None of the values below was calculated or measured; each is a machine-learned estimate of what the named method would yield. Some random noise has been added.

Using surrogate HSE06, we find that the attachment energy (one extra neutral interstitial joining a neutral cluster, positive if bound) for the complex formed when a single Au interstitial joins the dopant-decorated vacancy B4V in Si (Fd-3m) is 4.5 eV.
The surrogate r2SCAN functional places the segregation energy (final minus initial energy as the dopant leaves the semiconductor interior for the best interface site) for the S_i defect at an interface site in the amorphous Zr0.9Al0.1O1.95/Si(001) stack (remark: an idealized interface; a learned potential made the glass) at -2.2 eV.
Density functional theory with surrogate r2SCAN+rVV10 puts the interfacial work of separation (both surfaces relaxed, impurity retained by the one that binds it more strongly) for Pt(111) on CaF2(111) (fluorite structure) with F at a coverage of 0.85 ML where the two meet (remark: this method failed a lab check: a work of adhesion's change between two substrates) at about 0.5 J/m².
Estimated pair binding energy (energy of the isolated neutral defects minus that of the neutral pair) for the nearest-neighbour pair of substitutional Ga on the Zn site and a vacant Se site in ZnSe (surrogate HSE06): about 1.2 eV.
